Neural-network predictions for real and hypothetical materials (not first-principles results).

Ti2AlC on CdZnTe2(110) by ML-r²SCAN -> interface energy per unit area 0.11 J/m2
interface between Hf2Cu and 4H-SiC(000-1) by ML-r²SCAN -> interface energy per unit area 0.98 J/m2